Estimated by a model fitted to DFT

When TiB(210) with a Nb(110) overlayer is calculated with estimated r2SCAN+rVV10 (remark: this method has passed no lab check, and failed one on pairs that react), the work of separation is 4.37 J m⁻². We ran estimated r2SCAN+rVV10 on Fm-3m Co2MnSi(111) on Pm-3m VIr3(111) and found that its work of separation is 4.51 J m⁻². When SrMg2As2(0001) covered by MnIr(112) is calculated with estimated r2SCAN+rVV10 (remark: this method failed a lab check: work of separation), the work of separation is 2.28 J m⁻². We ran estimated r2SCAN+rVV10 on Ba2PdF6(100) covered by InP(110) and found that its work of separation is 0.88 J m⁻². When ZnSe(100) covered by ZrSi2(010) is calculated with estimated r2SCAN+rVV10 (remark: this method failed a lab check: work of separation), the work of separation is 1.77 J m⁻². We ran estimated r2SCAN+rVV10 on CsH(100) covered by VFeSb(110) and found that its work of separation is 1 J m⁻². We ran estimated r2SCAN+rVV10 on TlInTe2(100) covered by Al(100) (remark: this method failed a lab check: work of separation) and found that its work of separation is 0.43 J m⁻². We ran estimated r2SCAN+rVV10 on Fm-3m Rh(100) on Pnma CaSnO3(010) (remark: this method failed a lab check: work of separation) and found that its work of separation is 2.32 J m⁻². When TaGe2(0001) covered by Sm(0001) is calculated with estimated r2SCAN+rVV10, the work of separation is 3.01 J m⁻². We ran estimated r2SCAN+rVV10 on AlWO4(20-1) covered by TlI(010) and found that its work of separation is 0.31 J m⁻². We ran estimated r2SCAN+rVV10 on FeAs2(101) covered by Au(110) (remark: this method failed a lab check: work of separation) and found that its work of separation is 1.93 J m⁻². When Ti5Al2C3(0001) covered by HfTe3(001) is calculated with estimated r2SCAN+rVV10, the work of separation is 2.69 J m⁻². We ran estimated r2SCAN+rVV10 on Ti6O(10-10) covered by Re(10-10) and found that its work of separation is 4.96 J m⁻². When P21/c MoO2(010) on I4/mmm K2MgH4(001) is calculated with estimated r2SCAN+rVV10 (remark: this method failed a lab check: work of separation), the work of separation is 1.18 J m⁻². We ran estimated r2SCAN+rVV10 on P42/mnm TaO2(101) on Im-3m Ta(110) and found that its work of separation is 3.22 J m⁻². When ErAuSn(110) covered by LaCuO3(11-20) is calculated with estimated r2SCAN+rVV10 (remark: this method failed a lab check: work of separation), the work of separation is 3.62 J m⁻². When LaFeO3(110) covered by WSe2(0001) is calculated with estimated r2SCAN+rVV10, the work of separation is 0.4 J m⁻². We ran estimated r2SCAN+rVV10 on Pd2Ge(10-10) covered by LaCu2(10-11) and found that its work of separation is 2.59 J m⁻². We ran estimated r2SCAN+rVV10 on Fe(110) covered by PtSe2(0001) and found that its work of separation is 1.94 J m⁻². We ran estimated r2SCAN+rVV10 on LiZnN(100) covered by Cu(100) (remark: this method failed a lab check: work of separation) and found that its work of separation is 1.84 J m⁻². We ran estimated r2SCAN+rVV10 on tetragonal YSi2(001) covered by PtSb(10-10) and found that its work of separation is 1.42 J m⁻². We ran estimated r2SCAN+rVV10 on RuSb2(010) covered by Nd2O3(0001) and found that its work of separation is 0.68 J m⁻². When I-42m Cu2CdSiTe4(001) on Fdd2 Ba3P4(100) is calculated with estimated r2SCAN+rVV10, the work of separation is 0.69 J m⁻². We ran estimated r2SCAN+rVV10 on I4/m Zr5Te4(100) on P21/m ZrSe3(101) (remark: this method failed a lab check: work of separation) and found that its work of separation is 0.46 J m⁻².